# ML estimates

Within ML-r²SCAN, BaCaHf3Zn24Ag (I4mm, #107) is found to have a DOS(E_F) of 0.30 per eV per atom.

Ti2PdPt (P4/mmm, #123) was studied in ML-r²SCAN, where its DOS(E_F) equals 0.7 per eV per atom.

Within ML-r²SCAN, ZrNb6AlPd4Pt (P4/mmm, #123) is found to have a DOS(E_F) of 0.7 per eV per atom.

Within ML-r²SCAN, CaSi6 (Cmcm) is found to have a DOS(E_F) of 0.25 per eV per atom.

Ca2Cu3AuSn4 (P-4m2, #115) was studied in ML-r²SCAN, where its DOS(E_F) equals 0.36 per eV per atom.

Li4Ga6Cu7Ir7 (I-4) was studied in ML-r²SCAN, where its DOS(E_F) equals 0.33 per eV per atom.

Within ML-r²SCAN, Ce2V4Zn19Mo2 (P4/mmm) is found to have a DOS(E_F) of 0.40 per eV per atom.

Pd7Zn2Au3 (Fmmm, #69) was studied in ML-r²SCAN, where its DOS(E_F) equals 0.43 per eV per atom.